ML estimates for real and hypothetical materials (not calculations)

[ML-r2SCAN] RaMgAsF (#129): valence-band hole effective mass = 0.87 mₑ
[ML-HSE06] BeS (#186): predicted E_gap = 4.55 eV
[ML-HSE06] Rb2CaCdBr6 (P21/c): predicted E_gap = 4.58 eV
[ML-r2SCAN+rVV10 with HSE06 band edges] Ag3PO4 (100)/orthorhombic BaTiO3 (100) heterojunction: valence band offset of the film with respect to the substrate = 0.69 eV